Formula, Functional, Remark, Separation work [J/m^2]
bilayer of AlGeTe, ML-r2SCAN+rVV10, this method failed a lab check, 0.241